Y3La4C14 (Immm, #71) by ML-r²SCAN → shear modulus G 50 GPa